These notes report only estimates from a machine-learned model of what the named methods would give, not calculations or measurements. Some random noise has been added.

The ML-predicted r2SCAN work of separation for a film of Pt(001) on Li2O(110) (antifluorite structure) with 2.3e14 S atoms per square centimetre at the interface (remark: not checked against measurements) is 1.1 J/m².
Within the ML-predicted HSE06 approximation, the defect binding energy (pair and separate parts all uncharged, positive means bound) for Ga substituting for Al next to an extra Pd atom between lattice sites in AlAs (F-43m) takes the value 0.74 eV.
When CdF2(111) (fluorite structure) coated with Ru(0001), with 0.54 ML of Cr at the boundary (remark: this method failed a lab check: a work of adhesion's change between two substrates) is treated with ML-predicted r2SCAN+rVV10, the relaxed film-substrate work of separation is about 2.07 J/m2.
Going by ML-predicted HSE06, the neutral complex binding energy for a single Cu atom replacing Si next to substitutional As on the Si site in Si should be 1.54 eV.
ML-predicted HSE06 puts the binding energy (energy released when two neutral defects form a neutral pair) for the Fe_i defect as a nearest neighbour of Ca on a host lattice site in germanium at 2.18 eV.
As for a single Cu interstitial captured by a vacancy on the Ga sublattice in zinc-blende GaSb, the complex binding energy (sum of the two neutral formation energies minus that of the neutral pair) with ML-predicted HSE06 comes out at 2.5 eV.
The table lists the ML-predicted r2SCAN interface segregation energy (referenced to the dopant inside the semiconductor, negative if the best interface site attracts it) for Sn occupying one Si site at the interface of Si(111) with an overlayer of ErS (relaxed from COD 1527342) (remark: an idealized interface) as about -0.3 eV.
Applied to TiN(001) on SiO2(001) (α-cristobalite structure) with 6.3 atoms of S per square nanometre trapped beneath the film (remark: this method failed a lab check: a work of adhesion's change between two substrates), ML-predicted r2SCAN+rVV10 gives the interfacial work of separation (both surfaces relaxed, impurity retained by the one that binds it more strongly) as 1.45 J/m².
